Neither calculated nor measured, every value below is a machine-learned model's estimate of what the named method would find. Some random noise has been added.

This section concerns the C_i defect located at the Si(001)/ZrAg boundary (remark: an idealized interface), whose interfacial segregation energy in estimated r2SCAN is -3.9 eV.
The estimated r2SCAN+rVV10 result for the film-substrate work of separation (including relaxation, with the impurity remaining on the surface where it is more stable) of the Ag(111)/ZrO2(111) (baddeleyite structure) stack with C at an areal density of 6.1 nm^-2 between the layers (remark: this method failed a lab check: a work of adhesion's change between two substrates) is 0.4 J/m2.
Note that the estimated HSE06 trap binding energy (last interstitial only, all species neutral, positive if trapped) for a vacancy whose nearest neighbours include four Sn in Ge after capturing interstitial vanadium is 1.8 eV.
For substitutional S placed at the Mo3Si-on-Si(111) interface (remark: an idealized interface), we find the estimated r2SCAN segregation energy to be -3.2 eV.
Modelling V2C(111) (ζ-Fe2N structure) covered first with N at an areal density of 6.7 nm^-2 and then with Nb(110) (remark: not checked against measurements) with estimated r2SCAN, one finds that the work of separation after relaxation is 3.8 J/m2.
This section concerns a single Ta interstitial and Au substituting for Si side by side in SiGe, whose pair binding strength (energy by which the neutral pair lies below its separate neutral constituents) in estimated HSE06 is 1.9 eV.
The estimated HSE06 value of the neutral-state binding energy for bixbyite Y2O3 containing Te occupying one O site and an extra C atom between lattice sites as nearest neighbours is about 1.1 eV.
With estimated HSE06, the defect-pair binding energy (all species neutral, positive for attraction) for the nearest-neighbour configuration of substitutional O on the Si site and Ag at an interstitial site in SiGe, ordered as zinc blende (the real alloy is random) is 1.7 eV.
Question: For the Mo(110)/ScB2(10-11) (aluminium diboride structure) stack with O at an areal density of 7.2 nm^-2 between the layers (remark: this method has passed no lab check, and failed one on pairs that react), what is the relaxed film-substrate work of separation in estimated r2SCAN+rVV10? Answer: about 2.1 J/m².
This section concerns the Mn_i defect at the boundary between Ge(001) and a film of amorphous TiZrO4 (remark: an idealized interface; a learned potential made the glass), whose interfacial segregation energy in estimated r2SCAN is -1.48 eV.
With estimated r2SCAN+rVV10, the relaxed separation work for In(101) on α-cristobalite-type SiO2(101) with S impurities at 9.8e14 cm⁻² where the two meet (remark: this method failed a lab check: a work of adhesion's change between two substrates) is 0.3 J/m2.
For the first-neighbour pair formed by substitutional C on the Ge site and one Hf atom in place of a host Ge atom in SiGe, ordered as zinc blende (the real alloy is random), the pair binding energy (neutral charge states, negative if unbound) at the estimated HSE06 level of theory is about 0.6 eV.
The estimated r2SCAN number for the interfacial segregation energy of one Mn atom in an interstitial position at an interface site in the amorphous Dy0.6Hf0.4O1.7/SiGe3(001) stack (remark: an idealized interface; a learned potential made the glass) is -5.01 eV.
